Crystal; Symmetry; Case; Theory; Remark; Result
a-Co49B42Nb9; -; -; ML-r2SCAN; "a learned potential made the glass; the modulus is about 15% above a fully relaxed glass's"; Young's modulus 230 GPa
Cs6Po2O; P-3m1; (10-13) face; ML-r²SCAN+rVV10; -; ionization energy 2.42 eV
niobium(IV) carbide; Fm-3m; neutral C vacancy, C-rich limit; ML-PBEsol; -; formation energy 0.25 eV
manganese sulphate; Pmn2_1; -; ML-r2SCAN; without LO-TO splitting; highest zone-center phonon frequency 1213 cm-1
cadmium(II) selenide; F-43m; (110) face; ML-r²SCAN+rVV10; -; surface energy 0.48 J/m2
Zn4CoAgRh8; P4/mmm; -; ML-r2SCAN; -; formation energy -0.15 eV/atom
a-S59Ge27As14; -; -; ML-r²SCAN+D3; a learned potential made the glass; formation energy -0.20 eV/atom
Ba6TeS4; Cmcm; (012) face; ML-r²SCAN+rVV10; -; surface energy 0.55 J/m2
CdGa2GeAs4; I-42m; Al on Ge's site; ML-r²SCAN+rVV10 with HSE06 band edges; further charges may be stable; transition level above valence band (0/-1) 0.01 eV
amorphous Al0.9Ba0.1O1.45 on Ge; -; -; ML-r²SCAN with hybrid band edges; "a learned potential made the glass; this method failed a lab check"; electron barrier 2.84 eV
MgZn2S3; Imm2; Al incorporated on the Zn sublattice; ML-r²SCAN with HSE06 band edges; further charges may be stable; transition level above valence band (+1/0) 3.63 eV
AgCoNiAl; F-43m; -; ML-r2SCAN; -; predicted band gap 0.00 eV
Ag2Cu(CO3)2; Fdd2; -; ML-r²SCAN and HSE06; -; static dielectric constant 7.8
Ba7Sr14Li7Co6B; P-4m2; -; ML-r2SCAN; -; phonon-limited resistivity at 300 K 81 μΩ cm
CrHf3Se8; R-3m; (11-20) face; ML-r2SCAN; -; surface energy 0.41 J/m2
1L WSi2N4/Sn (101); -; -; ML-r²SCAN+rVV10 with HSE06 band edges; this method failed a lab check; electron barrier 1.09 eV